Output of a DFT surrogate for known or invented materials (not calculations).

When tetragonal sodium tungsten nitride (Na6WN4) (#137) is calculated with ML-r2SCAN meta-GGA, the direction-averaged phonon thermal conductivity of the isotopically pure crystal at 300 K from the Boltzmann transport equation with r2SCAN is 4 W/(m K).